Predictions of a model fitted to DFT for possibly hypothetical materials

When Na2Ca3PaSe6 (C2/m) is calculated with ML-r2SCAN + spin-orbit coupling, the linear-in-k valence-band spin-splitting parameter is 0.0000 eV Å.
When CaClF$_6$ (R$\bar{3}$) is calculated with ML-hybrid DFT (HSE06), the normal-incidence reflectance below the band gap is 0.0437.
When CdIn$_2$SnO$_6$ (R3) is calculated with ML-DFT (r2SCAN), the birefringence is 0.048.
We ran ML-DFT (r2SCAN) on Sn$_5$SeS$_4$ (Ama2) and found that its F$_{vib}$(1000 K) is -472 meV per atom.